Estimates, from a fitted model

For each compound: ML-estimated band gap energy [eV]; ML-estimated Debye characteristic temperature [kelvin]; ML-estimated mean atomic volume [Å³ per atom]; ML-estimated thermal conductivity [W/(m K)]; ML-estimated bulk modulus B [GPa]
Zn0.97Cd0.03S is 3.57 336 20 11 76
ZnW0.4S0.6O4 is 4.35 360 12.5 2.0 71
Cs2NaSr0.2Eu0.8Cl6 is 3.14 176 32 0.9 20.9
CdSc2S1.54Se2.46 is 1.84 249 24 2.7 72
Ce0.9Yb0.1RbS2 [R-3m] is 2.51 233 30 1.4 41.6
BaSr2F6 is 10.43 333 17.4 3.3 63
GaSnRhO4 is 1.90 439 11.8 4.6 174
GaSnPSe5 is 1.86 192 26 1.0 26.6
Al2Na2Bi2S3Cl8 is 2.49 196 26 0.61 22.7
AgMg2Y0.8Er0.2Te4 [I-42m] is 1.60 188 31 0.9 38.4
SrH1.94F0.06 is 3.89 375 15.0 3.6 41.2
Sb2S1.96Se1.04 is 1.35 202 25 1.1 29.6
TbGdP1.88As0.12O8 is 7.25 471 12.3 4.7 138
ZrSe5 is 0.69 166 26 2.1 26.0
Lu3TlIn10S21 is 1.67 244 23 1.1 60
Ta2V2NiO11 is 2.20 424 12.9 2.8 106